## Ca2Rh4AuSn3 (P-4m2)
ML-r²SCAN results
interband ε2 (1.25 eV): 28.9

## La4Sc3Zn9Co8Ge6Ir2 (P-4m2)
ML-r²SCAN results
interband ε2 (1.25 eV): 29.7